Estimates for ideal, clean interfaces

compound, method, remark, work of separation W_sep [J m-2]
P-6m2 WC(10-10) on Im-3m Ta(111), ML-r²SCAN+rVV10, -, 5.08
P-6m2 TaN(11-20) on Cmcm ZrSi(001), ML-r²SCAN+rVV10, -, 4.26
ScPt3(110) (Pm-3m) covered by nickel monosilicide (001) (Pnma), ML-r²SCAN+rVV10, -, 4.28
indium monotelluride (100) (Fm-3m) covered by Y5Ge3(10-10) (P63/mcm), ML-r²SCAN+rVV10, -, 1.84
P63/mmc Ti2InN(10-10) on Cmcm Zr3AlN(010), ML-r²SCAN+rVV10, -, 1.9
TmMg(100) (Pm-3m) covered by NbIr(101) (P4/mmm), ML-r²SCAN+rVV10, -, 3.4
lithium(110) (Im-3m) covered by dirhodium phosphide (110) (Fm-3m), ML-r²SCAN+rVV10, -, 2.6
bismuth triiodide (01-12) (R-3) covered by LaCu2(10-10) (P6/mmm), ML-r²SCAN+rVV10, this method failed a lab check: work of separation, 2.03
ZrNi3(0001) (P63/mmc) covered by vanadium dihydride (111) (Fm-3m), ML-r²SCAN+rVV10, -, 3.16
dicobalt silicide (001) (Pnma) covered by tantalum nitride (10-11) (P-62m), ML-r²SCAN+rVV10, -, 3.29
indium fluoride (01-12) (R-3c) covered by LuMg(110) (Pm-3m), ML-r²SCAN+rVV10, this method failed a lab check: work of separation, 4.09
dysprosium(10-11) (P63/mmc) covered by YZn(110) (Pm-3m), ML-r²SCAN+rVV10, -, 2.07